| crystal | symmetry | system | functional | result |
|---|---|---|---|---|
| (122)-oriented GeNaSe5Sr5 surface | Amm2, #38 | - | ML-RPBE | adsorption energy of CO by RPBE -0.5 eV |
| (100)-oriented Ge3NiSm surface | I4mm, #107 | - | ML-BEEF-vdW, on RPBE's structures | adsorption energy of CH3 by BEEF-vdW 0.8 eV |
| (110)-oriented Co2NTa3 surface | P4132, #213 | - | an ML model of the study of adsorption in HSE06 (starting from r2SCAN's structures) | adsorption energy of S by HSE06 -3.3 eV |
| Sc6Co2Zn | Immm | (105) surface | ML-RPBE | adsorption energy of N by RPBE -2.5 eV |
| Ba4PtP | P2/m | (10-3) surface | an ML model of the study of adsorption in HSE06+D4 (starting from r2SCAN's structures) | adsorption energy of H by HSE06+D4 -0.7 eV |
| WIr2Zn2 | Cmmm | (100) surface | an ML model of the study of adsorption in HSE06 (starting from r2SCAN's structures) | adsorption energy of COOH by HSE06 -1.2 eV |
| (100)-oriented BiLa3O6 surface | P21/c, #14 | - | ML-r²SCAN | adsorption energy of C by r2SCAN 4.5 eV |
| (110)-oriented C5La4 surface | Pbam, #55 | - | an ML model of the study of adsorption in HSE06+D4 (starting from r2SCAN's structures) | adsorption energy of H by HSE06+D4 -1.0 eV |
| (100)-oriented B8Ge4Mg9PtSn5 surface | I-4m2, #119 | - | ML-RPBE | adsorption energy of NH2 by RPBE -0.8 eV |
| BaPdGe | P213 | (110) surface | an ML model of the study of adsorption in HSE06+D4 (starting from r2SCAN's structures) | adsorption energy of O by HSE06+D4 -1.0 eV |
| (001)-oriented CaMg9Zn3 surface | C2/m, #12 | - | ML-RPBE | adsorption energy of Cl by RPBE -1.9 eV |
| Zr5TiN6 | C2/m | (001) surface | ML-RPBE | adsorption energy of S by RPBE -2.0 eV |